Properties predicted by machine learning.

compound, method, unrelaxed work of separation [J/m²]
monolayer arsenene on Ru(10-10), ML-r2SCAN+rVV10, 3.6
Cd(10-10)/ML InSe contact, ML-r2SCAN+rVV10, 0.3
monolayer Bi2Se3 on Sb(0001), ML-r2SCAN+rVV10, 0.3
NiAl(110)/ML MoS2 contact, ML-r2SCAN+rVV10, 0.8
monolayer WSe2 on Ru(0001), ML-r2SCAN+rVV10, 1.3
Al(110)/ML MoSi2N4 contact, ML-r2SCAN+rVV10, 0.3
monolayer arsenene on CoSi2(111), ML-r2SCAN+rVV10, 0.8
Fe(110)/ML ZrS3 contact, ML-r2SCAN+rVV10, 3.6
monolayer GaS on NbN(100), ML-r2SCAN+rVV10, 1.1
Au(100)/ML SnSe contact, ML-r2SCAN+rVV10, 1.0
Rh(100)/ML HfS2 contact, ML-r2SCAN+rVV10, 2.0
monolayer α-In2Se3 (octahedral In down) on CoSi2(110), ML-r2SCAN+rVV10, 2.0